Estimates, from a fitted model

For each compound: ML-estimated heat conductivity [W/(m K)]; ML-estimated ΔH_f [eV/at.]; ML-estimated atomic volume [Å^3]
Ag₉Te₆Bi = 0.228 -0.14 25.1
Sr₃Nb₄Al₂Si₃O₂₂ = 1.52 -3.2 12.97
BaIn₂GeS₆ = 0.82 -1.1 24.9
Re₃Sb₇ = 5.6 0.02 21.9
NaEu(WO₄)₂ = 3.38 -2.7 12.79
Ba₂.₉₄Ni₀.₀₆Al₂Si₃O₁₂H₀.₂₈ = 2.35 -3.4 14.15
ZrGa₆Se₁₁ = 1.05 -0.9 25.4
Mn3Al0.2Ga0.8C = 4.83 -0.19 11.80
Ti₀.₇₉₀₅Zr₀.₁₃₉₅S₂ = 3.95 -1.5 19.63
CuPtS₂ = 6.8 -0.35 17.61
TmCd4B3O10 = 2.23 -2.3 11.73
ScCrSb = 4.65 -0.61 19.59
ZnFe3SiP5 = 5.8 -0.47 13.71
EuMg₃Zn₂Sb₄ = 1.56 -0.57 26.7
AgTa₀.₇Nb₀.₃O₃ = 1.87 -2.2 12.21
NaH₀.₈F₀.₂ = 4.41 -0.80 14.08